Cs<sub>2</sub>IrO<sub>3</sub> (P321, trigonal) by ML-r2SCAN+rVV10 -> B<sub>0</sub> 32 GPa